Surrogate-model predictions

Task: estimate the ML-estimated HSE06 result for the Cr_i defect paired with In substituting for Hf at nearest-neighbour distance in monoclinic HfO2 in P21/c.
Answer: binding energy (positive if they attract) (In_Hf(-1) + Cr_i(+2) → In_Hf–Cr_i(+1)) 0.83 eV

Q: What does ML-estimated HSE06 give for carbon on the oxygen site beside bromine substituting for oxygen in bixbyite In2O3?
A: The reaction energy gain for Br_O(+1) + C_O(+2) + 2 e⁻ → Br_O–C_O(+1) is 0.26 eV.

Task: estimate the estimated HSE06 result for the 1NN complex of substitutional Y on the Ga site with substitutional Mn on the Ga site in wurtzite GaN.
Answer: neutral complex dissociation energy 0.24 eV

Q: What does ML-estimated HSE06 give for the nearest-neighbour pair of a single Si atom replacing Ga and the Cu_i defect in zinc-blende GaAs?
A: The fixed-charge binding energy (q = 0) is 0.71 eV.

Q: What does ML-estimated HSE06 give for the Zr_Ga-C_i pair in β-Ga2O3?
A: The binding energy (positive if they attract) (Zr_Ga(+1) + C_i(+1) → Zr_Ga–C_i(+2)) is -0.46 eV.

Q: What does surrogate HSE06 give for the nearest-neighbour pair of F occupying one O site and the Cd_Zr substitutional defect in HfZrO4 in Pc (an ordered alloy)?
A: The binding energy (positive if they attract) (Fermi level at the conduction band's bottom) is 0.82 eV.

Task: estimate the ML-predicted HSE06 result for the In-on-Al substitution and interstitial Cu on neighbouring sites in alpha-Al2O3.
Answer: pair binding energy (In_Al(0) + Cu_i(-1) → In_Al–Cu_i(-1)) 1.27 eV

Task: estimate the ML-predicted HSE06 result for C occupying one O site immediately neighbouring the Be_Zr substitutional defect in monoclinic ZrO2 in P21/c.
Answer: charge-conserving binding energy for Be_Zr(-2) + C_O(+6) → Be_Zr–C_O(+4) 4.65 eV